NiH6C4O6 [P21/c]
functional: ML-HSE06
estimated band-gap energy: 5.0 eV

ZnY2S4 [No. 164]
functional: ML-HSE06 with spin-orbit coupling
estimated band-gap energy: 2.8 eV

Rb2NbOBr5 [No. 107]
functional: ML-HSE06
estimated band-gap energy: 2.6 eV

RbLaF4 [No. 166]
functional: ML-HSE06
estimated band-gap energy: 8.9 eV

Mg2SnO4 [No. 55]
functional: ML-GW (G0W0@r²SCAN)
estimated band-gap energy: 5.6 eV

Ga2Ta3F9 [No. 12]
functional: ML-HSE06
estimated band-gap energy: 1.9 eV

NaSrBiTeO6 [No. 4]
functional: ML-HSE06
estimated band-gap energy: 3.3 eV

CaZnTe2 [No. 31]
functional: an ML model of an optimally tuned hybrid with spin-orbit coupling
estimated band-gap energy: 2.5 eV

ZnZrF6 [C2/m]
functional: ML-HSE06
estimated band-gap energy: 8.0 eV

Sr3Sn6Pb3Se4S8 [No. 2]
functional: ML-HSE06
estimated band-gap energy: 1.1 eV

B2Se3 [P21/m]
functional: ML-DD-RSH-CAM with spin-orbit coupling
estimated band-gap energy: 2.3 eV

Ca2SnS3F2 [No. 62]
functional: ML-HSE06
estimated band-gap energy: 3.2 eV

Sr3Eu2GaGe3As [No. 115]
functional: ML-HSE06
estimated band-gap energy: 0.0 eV

Ra3NiP4At6Pt [No. 143]
functional: ML-HSE06
estimated band-gap energy: 1.1 eV

Na2Li3Be5Te5 [No. 5]
functional: ML-HSE06
estimated band-gap energy: 1.6 eV

Rb2MoO4 [C2]
functional: ML-DD-r²SCANH with spin-orbit coupling
estimated band-gap energy: 8.2 eV